# Properties predicted by machine learning (not first-principles results)

At the ML-DFT (r2SCAN) level, Y at infinite dilution in ruthenium (Ru) (P6_3/mmc) shows an impurity solution energy relative to its pure element of 1.63 eV. At the ML-DFT (r2SCAN) level, Cu at infinite dilution in tin (Sn) (I4_1/amd) shows an impurity solution energy relative to its pure element of 0.75 eV. According to ML-DFT (r2SCAN), Sb at infinite dilution in iridium (Ir) (Fm-3m) has an impurity solution energy relative to its pure element of 1.31 eV. At the ML-DFT (r2SCAN) level, a dilute Pt solute in Ag (Fm-3m) shows an impurity solution energy relative to its pure element of -0.01 eV. At the ML-DFT (r2SCAN) level, Ca at infinite dilution in bcc tantalum shows an impurity solution energy relative to its pure element of 3.01 eV. According to ML-DFT (r2SCAN), V at infinite dilution in fcc copper has an impurity solution energy relative to its pure element of 0.81 eV. At the ML-DFT (r2SCAN) level, Mg at infinite dilution in vanadium (V) (P6_3/mmc) shows an impurity solution energy relative to its pure element of 1.32 eV. According to ML-DFT (r2SCAN), Fe at infinite dilution in cobalt (Co) (Fm-3m) has an impurity solution energy relative to its pure element of 0.07 eV. At the ML-DFT (r2SCAN) level, Ru at infinite dilution in face-centered cubic platinum shows an impurity solution energy relative to its pure element of -0.08 eV. According to ML-DFT (r2SCAN), P at infinite dilution in nickel (Ni) (P6_3/mmc) has an impurity solution energy relative to its pure element of -1.01 eV. At the ML-DFT (r2SCAN) level, a dilute Zn solute in Rh (Fm-3m) shows an impurity solution energy relative to its pure element of -0.59 eV. At the ML-DFT (r2SCAN) level, a dilute Ru solute in Ti (P63/mmc) shows an impurity solution energy relative to its pure element of -0.23 eV. At the ML-DFT (r2SCAN) level, Ta at infinite dilution in α-chromium shows an impurity solution energy relative to its pure element of 0.64 eV. At the ML-DFT (r2SCAN) level, Y at infinite dilution in palladium (Pd) (Fm-3m) shows an impurity solution energy relative to its pure element of -3.40 eV. At the ML-DFT (r2SCAN) level, Al at infinite dilution in body-centered cubic magnesium shows an impurity solution energy relative to its pure element of 0.04 eV.